Rough figures, taken from calculations and perturbed at random.

The table lists the approximate r2SCAN with HSE06 band edges Φ$_{Bn}$ for YGa$_{6}$/c-BN(001) (remark: this method failed its lab check) as about 3.3 eV.
According to approximate r2SCAN (Ansatz, unrelaxed, k points: 4), the energy change on segregation from the bulk for the carbon impurity occupying silicon site 2 in plane 3, surrounded by 4 Si, at an amorphous Ti$_{0.50}$Si$_{0.50}$ contact on silicon (sample 26) equals -0.19 eV.
Note on an Y–N defect pair (YTi–NO) in anatase (TiO$_{2}$): metastable transition level ε(2+/1+) measured from the VBM with approximate r2SCAN meta-GGA is 0.87 eV.
The value we adopt for the approximate r2SCAN meta-GGA complex binding energy ((F$_{O}$–Ge$_{Al}$)[4-] from F$_{O}$[1-] + Ge$_{Al}$[3-], positive = bound) of F on O's site next to Ge on Al's site in alpha-Al2O3 (R-3c) (remark: some electrons of F_O–Ge_Al(-4) may be the host's own; some electrons of Ge_Al(-3) may be the host's own) is about 2.78 eV.
The approximate HSE06 + SOC data give the valence-band offset (first layer minus the second layer) for the InP/Cd$_{0.3125}$Mg$_{0.6875}$S$_{0.125}$Se$_{0.875}$ heterojunction, strained to InP (110) as about 0.89 eV.
